{"formula": "MoSi2(110)–1L-BiOI interface", "xc": "ML-r2SCAN+rVV10 with HSE06 band edges", "remark": "this method failed a lab check", "electron barrier [eV]": -0.61}
{"formula": "monolayer PbI2 on In(001)", "xc": "ML-r2SCAN+rVV10 with HSE06 band edges", "remark": "this method failed a lab check", "electron barrier [eV]": -0.20}
{"formula": "V(110)–1L-ZrSe3 interface", "xc": "ML-r2SCAN+rVV10 with HSE06 band edges", "remark": "this method failed a lab check", "electron barrier [eV]": 0.06}
{"formula": "Re(10-10)–1L-WSi2N4 interface", "xc": "ML-r2SCAN+rVV10 with HSE06 band edges", "remark": "this method failed a lab check", "electron barrier [eV]": 0.76}
{"formula": "Mo(100)–1L-MoSSe (Se side down) interface", "xc": "ML-r2SCAN+rVV10 with HSE06 band edges", "remark": "this method failed a lab check", "electron barrier [eV]": 0.82}
{"formula": "In(101)–1L-WSi2N4 interface", "xc": "ML-r2SCAN+rVV10 with HSE06 band edges", "remark": "this method failed a lab check", "electron barrier [eV]": 0.76}
{"formula": "Pt3Sn(111)–1L-BiOCl interface", "xc": "ML-r2SCAN+rVV10 with HSE06 band edges", "remark": "this method failed a lab check", "electron barrier [eV]": 0.28}
{"formula": "Y(0001)–1L-Sb2Te3 interface", "xc": "ML-r2SCAN+rVV10 with HSE06 band edges", "remark": "this method failed a lab check", "electron barrier [eV]": -0.13}
{"formula": "Sn(100)–1L-MoTe2 interface", "xc": "ML-r2SCAN+rVV10 with HSE06 band edges", "remark": "this method failed a lab check", "electron barrier [eV]": 0.56}
{"formula": "Mo(111)–1L-PbI2 interface", "xc": "ML-r2SCAN+rVV10 with HSE06 band edges", "remark": "this method failed a lab check", "electron barrier [eV]": -0.32}
{"formula": "Al(100)–1L-TiS3 interface", "xc": "ML-r2SCAN+rVV10 with HSE06 band edges", "remark": "this method failed a lab check", "electron barrier [eV]": 0.10}
{"formula": "monolayer ZrS2 on Sn(100)", "xc": "ML-r2SCAN+rVV10 with HSE06 band edges", "remark": "this method failed a lab check", "electron barrier [eV]": 0.32}
{"formula": "graphite–1L-SnSe interface", "xc": "ML-r2SCAN+rVV10 with HSE06 band edges", "remark": "this method failed a lab check", "electron barrier [eV]": 1.34}
{"formula": "HfSiS–1L-MoSSe (S side down) interface", "xc": "ML-r2SCAN+rVV10 with HSE06 band edges", "remark": "this method failed a lab check", "electron barrier [eV]": 0.48}
{"formula": "In(101)–1L-SnO interface", "xc": "ML-r2SCAN+rVV10 with HSE06 band edges", "remark": "this method failed a lab check", "electron barrier [eV]": 1.57}
{"formula": "Ti2CCl2–1L-WSSe (S side down) interface", "xc": "ML-r2SCAN+rVV10 with HSE06 band edges", "remark": "this method failed a lab check", "electron barrier [eV]": 0.72}